# Output of a DFT surrogate

[ML-r2SCAN] Sc2TiRh5Si2 (Fd-3m, No. 227): intensity reflection coefficient at 450 nm = 45.3 %
[ML-r2SCAN] TaMnFeGe (F-43m, No. 216): intensity reflection coefficient at 450 nm = 57.4 %
[ML-r2SCAN+rVV10] InSnN2 (R-3m, No. 166): intensity reflection coefficient at 450 nm = 32.4 %
[ML-r2SCAN] YPdGe (P-6m2, No. 187): intensity reflection coefficient at 450 nm = 36.3 %
[ML-r2SCAN] KNa4Ag3F12 (Im-3): intensity reflection coefficient at 450 nm = 14.0 %
[ML-r2SCAN] Ir4AgSi (C2/c, No. 15): intensity reflection coefficient at 450 nm = 58.3 %
[ML-r2SCAN+rVV10] Sn4AsSGa2 (P2/m, No. 10): intensity reflection coefficient at 450 nm = 63.6 %
[ML-r2SCAN] Zn8Ge2Al3 (Cmmm, No. 65): intensity reflection coefficient at 450 nm = 73.4 %
[ML-r2SCAN] CaRh5Ga2 (Immm, No. 71): intensity reflection coefficient at 450 nm = 60.4 %
[ML-r2SCAN] LaZr2 (Cmmm): intensity reflection coefficient at 450 nm = 63.9 %
[ML-r2SCAN] Sr4In7GePd6Pt2 (P63/mmc): intensity reflection coefficient at 450 nm = 47.8 %
[ML-r2SCAN] Co3Be2P2 (C2/c, No. 15): intensity reflection coefficient at 450 nm = 43.4 %
[ML-r2SCAN] ScAu6Al (P4/mmm, No. 123): intensity reflection coefficient at 450 nm = 52.3 %
[ML-r2SCAN+rVV10] BiZr3Te2 (P-62m, No. 189): intensity reflection coefficient at 450 nm = 41.3 %
[ML-r2SCAN+rVV10] Ca3Y3LaTe8 (R-3m): intensity reflection coefficient at 450 nm = 28.9 %
[ML-r2SCAN] Nb5Cr4Ru (P4/mmm): intensity reflection coefficient at 450 nm = 59.2 %
[ML-r2SCAN] Mn3GaCoSnRh2 (P4/mmm, No. 123): intensity reflection coefficient at 450 nm = 46.6 %
[ML-r2SCAN] Y3NiIn3Si2 (P-62m, No. 189): intensity reflection coefficient at 450 nm = 52.3 %
[ML-r2SCAN] NbCu4Ir (F-43m, No. 216): intensity reflection coefficient at 450 nm = 60.1 %
[ML-r2SCAN] TiRhAlIn (I-4m2): intensity reflection coefficient at 450 nm = 49.8 %
[ML-r2SCAN] Ba2LaAg2 (P4/mbm, No. 127): intensity reflection coefficient at 450 nm = 47.8 %
[ML-r2SCAN] La3Y2Mn12Sn4 (Cmmm, No. 65): intensity reflection coefficient at 450 nm = 46.0 %
[ML-r2SCAN] La2NiGa7 (I4_1md, No. 109): intensity reflection coefficient at 450 nm = 56.9 %
[ML-r2SCAN] TiV3Au2C2 (P3m1, No. 156): intensity reflection coefficient at 450 nm = 52.3 %